Machine-learning estimates, not calculations

Formula	Functional	Remark	Work of separation [J/m²]
Im-3m Fe(110) on I4/m Ba2CaWO6(001)	ML-r2SCAN+rVV10	this method failed a lab check: work of separation	1.29
P6/mmm YB2(11-20) on Pm-3m BaNbO3(100)	ML-r2SCAN+rVV10	-	2.08
FeRh(100) (Pm-3m) on NiAl(110) (Pm-3m)	ML-r2SCAN+rVV10	-	3.72
Zn<sub>2</sub>PN<sub>3</sub>(100) (Cmc2<sub>1</sub>) on SeO<sub>2</sub>(100) (P4<sub>2</sub>/mbc)	ML-r2SCAN+rVV10	-	0.48
Be(0001) on Y2O3(110) (bixbyite structure)	ML-r2SCAN+rVV10	this method failed a lab check: a work of adhesion's change between two substrates	1.52
ScAl<sub>3</sub>(111) (Pm-3m) on SrMg(111) (Pm-3m)	ML-r2SCAN+rVV10	-	1.83
YPt<sub>2</sub>(110) (Fd-3m) on CoGa(110) (Pm-3m)	ML-r2SCAN+rVV10	-	3.1
Pm-3m NdHg(111) on P-6m2 LiPd(0001)	ML-r2SCAN+rVV10	-	2.56
In(101) (I4/mmm) on NbIr<sub>3</sub>(100) (Pm-3m)	ML-r2SCAN+rVV10	-	3.75
CaTi<sub>2</sub>O<sub>4</sub>(010) (Cmcm) on GaN(100) (F-43m)	ML-r2SCAN+rVV10	this method failed a lab check: work of separation	3.61
NbIr<sub>3</sub>(110) (Pm-3m) on NbIr(101) (P4/mmm)	ML-r2SCAN+rVV10	-	5.06
Ta<sub>4</sub>N<sub>5</sub>(001) (I4/m) on TiSe(10-10) (P6<sub>3</sub>/mmc)	ML-r2SCAN+rVV10	-	1.14
CaSb<sub>2</sub>O<sub>6</sub>(10-12) (P-31m) on Ar(100) (Fm-3m)	ML-r2SCAN+rVV10	-	0.16
Fm-3m Rb2TeCl6(111) on P3121 BiPO4(10-10)	ML-r2SCAN+rVV10	-	0.3
Al(100) (Fm-3m) on Pd<sub>20</sub>Te<sub>7</sub>(01-12) (R-3)	ML-r2SCAN+rVV10	-	3.01
CuZn(110) in contact with Si-terminated W<sub>5</sub>Si<sub>3</sub>(110)	ML-r2SCAN+rVV10	this method has passed no lab check, and failed one on pairs that react	2.53